Surrogate-model predictions

At the estimated r²SCAN+rVV10 level, CoAsS(010) (Pca2₁) on a LiZnP(110) (F-43m) substrate shows a work of separation of 0.8 J/m².
According to estimated r²SCAN+rVV10, Yb(110) (Fm-3m) on a Nb₃Pt(110) (Pm-3n) substrate has a work of separation of 2.9 J/m².
According to estimated r²SCAN+rVV10, ZrB₁₂(110) (Fm-3m) on a ZrS(001) (P4/nmm) substrate has a work of separation of 1.6 J/m².
At the estimated r²SCAN+rVV10 level, Ir₃Si₄(100) (Pnma) on an Ir₃Si(001) (I4/mcm) substrate shows a work of separation of 4.7 J/m².
At the estimated r²SCAN+rVV10 level, I41md TaP(001) on Pnma NiSi(011) shows a work of separation of 4.3 J/m².
According to estimated r²SCAN+rVV10, AuZn(100) (Pm-3m) on a Fe₃Al(100) (Fm-3m) substrate has a work of separation of 3.3 J/m².
At the estimated r²SCAN+rVV10 level, Hf₂N₂S(01-11) (P-3m1) on a CaZn₂As₂(0001) (P-3m1) substrate shows a work of separation of 0.6 J/m².
According to estimated r²SCAN+rVV10, P3221 SiO2(01-11) on Fm-3m Rb2O(110) has a work of separation of 2.6 J/m².